Formula  Functional  Remark  W<sub>sep</sub> [J/m²]
Cu(001) on CaZrO<sub>3</sub>(001)  ML-r²SCAN+rVV10  this method failed a lab check  1.19
Os(0001) on TaN-terminated ε-TaN-type TaN(11−21)  ML-r²SCAN+rVV10  this method failed a lab check  3.91